Calculated results with some random noise added

* monoclinic HfO₂ (P2₁/c), Sc_{Hf}-F_{O} complex: approximate DFT-HSE06 (+/0) donor level above the valence band -0.18 eV